Neural-network predictions:

We ran ML-r²SCAN on the (111) surface of Ac3C4 (space group Cmmm) and found that its work function is 2.41 eV. When amorphous Hf65Si24Co11 oxide is calculated with ML-r²SCAN with HSE06's shift (remark: a learned potential made the glass; this method failed a lab check), the predicted Tauc gap is 4.88 eV. When CeK<sub>2</sub>LaTe<sub>4</sub> (space group P-1) is calculated with ML-r²SCAN, the electronic permittivity by r2SCAN is 5.37. We ran ML-r²SCAN on Hf<sub>15</sub>N<sub>16</sub> (space group P-1) and found that its formation energy is -1.91 eV per atom.